## β-BaCu4S3 (011) on cubic Si (100)
ML-r2SCAN+rVV10 with HSE06 band edges results
VBO (BaCu4S3 relative to Si): -0.10 eV